In₂SnS₄ in Pnma, (001) slab
functional: ML-r²SCAN
γ_surf: 0.28 J m-2

Ag2MnN2 in R-3m, (01-12) surface
functional: ML-r²SCAN
γ_surf: 0.80 J m-2

Ce₃ZnS₆ in Cmc2₁, (111) slab
functional: ML-r²SCAN
γ_surf: 0.57 J m-2

Sb₃AsS₄Br₃I in P1, (20-1) slab
functional: ML-r²SCAN+rVV10
γ_surf: 0.19 J m-2